Estimated by a model fitted to DFT

With ML-predicted r²SCAN+rVV10, we obtain for P3̄m1 discandium carbide (011̄1) with a Pnma molybdenum digermanide (001) overlayer a work per unit area to separate the interface into two free surfaces of 3.81 J m⁻².

Calculations on P6/mmm ThNi2(0001) on P-6m2 InSe(0001) with ML-predicted r²SCAN+rVV10 (remark: this method failed a lab check: work of separation) yield a work per unit area to separate the interface into two free surfaces of 2.09 J m⁻².

With ML-predicted r²SCAN+rVV10, we obtain for Cmc21 WP2(010) on Cmcm YGe(001) a work per unit area to separate the interface into two free surfaces of 1.63 J m⁻².

Calculations on the scandium phosphate (100)/iridium(001) interface with ML-predicted r²SCAN+rVV10 (remark: this method failed a lab check: a work of adhesion's change between two substrates) yield a reversible work per unit area to separate the interface into two free surfaces of 0.94 J m⁻².

With ML-predicted r²SCAN+rVV10, we obtain for Pm3̄m YAg(110) with a Pm3̄m PdCu₃(111) overlayer a work per unit area to separate the interface into two free surfaces of 3.07 J m⁻².

With ML-predicted r²SCAN+rVV10, we obtain for I4/mmm Mn₂Au(103) with a P6/mmm ytterbium disilicide (101̄1) overlayer a work per unit area to separate the interface into two free surfaces of 2.23 J m⁻².

With ML-predicted r²SCAN+rVV10, we obtain for R-3m KHoS2(10-14) on Pbcm PbO(100) a work per unit area to separate the interface into two free surfaces of 0.42 J m⁻².

Calculations on F4̄3m gallium antimonide (110) with an Im3̄m tungsten(110) overlayer with ML-predicted r²SCAN+rVV10 (remark: this method failed a lab check: work of separation) yield a work per unit area to separate the interface into two free surfaces of 2.59 J m⁻².

Calculations on Fm-3m Ni(111) on Fd-3m Bi2Ru2O7(111) with ML-predicted r²SCAN+rVV10 yield a work per unit area to separate the interface into two free surfaces of 2.27 J m⁻².

Calculations on P4₂/mnm titanium dioxide (100) with a P6̄2m sodium peroxide (101̄0) overlayer with ML-predicted r²SCAN+rVV10 yield a work per unit area to separate the interface into two free surfaces of 1.17 J m⁻².

With ML-predicted r²SCAN+rVV10, we obtain for Fd3̄m carbon(100) with an I4₁md tantalum phosphide (103) overlayer (remark: this method failed a lab check: work of separation) a work per unit area to separate the interface into two free surfaces of 2.75 J m⁻².

Calculations on Fm3̄m sodium selenide (111) with an Im3̄m molybdenum(110) overlayer with ML-predicted r²SCAN+rVV10 (remark: this method failed a lab check: work of separation) yield a work per unit area to separate the interface into two free surfaces of 0.63 J m⁻².

With ML-predicted r²SCAN+rVV10, we obtain for I4₁/amd lutetium phosphate (110) with an Immm Ti₃B₄(001) overlayer (remark: this method failed a lab check: work of separation) a work per unit area to separate the interface into two free surfaces of 1.39 J m⁻².

With ML-predicted r²SCAN+rVV10, we obtain for Pm-3m NdHg(110) on R-3c GaF3(01-12) (remark: this method failed a lab check: work of separation) a work per unit area to separate the interface into two free surfaces of 1.94 J m⁻².

Calculations on P4/mmm titanium aluminide (101) with a Fm3̄m thorium(100) overlayer with ML-predicted r²SCAN+rVV10 yield a work per unit area to separate the interface into two free surfaces of 2.66 J m⁻².

Calculations on Be(0001) on YF3(111) (β-YF3 structure) with ML-predicted r²SCAN+rVV10 (remark: this method failed a lab check: a work of adhesion's change between two substrates) yield a reversible work per unit area to separate the interface into two free surfaces of 0.51 J m⁻².